A fitted model's guesses for real and hypothetical materials (not calculations):

When diffusion of interstitial oxygen in Y₂PtZrO₆ (Cm) (path: the easiest) is calculated with ML-r²SCAN on a learned potential's paths, the migration energy ΔE_m is 1.35 eV.

When diffusion of interstitial nickel in Ni₂(TeO₃)Cl₂ (P1̄) (ion charge: 2, path: the easiest) is calculated with ML-HSE06 on a learned potential's paths, the migration energy ΔE_m is 1.16 eV.

When O migration by the vacancy mechanism in Sn(SeO3)2 (R3) (charge: -2, path: the easiest) is calculated with ML-HSE06 on a learned potential's paths, the migration energy ΔE_m is 0.68 eV.

When Ag migration by the vacancy mechanism in Ag3ScGeO5 (Cc) (charge: 2, path: the easiest) is calculated with ML-HSE06 on a learned potential's paths, the migration energy ΔE_m is 0.23 eV.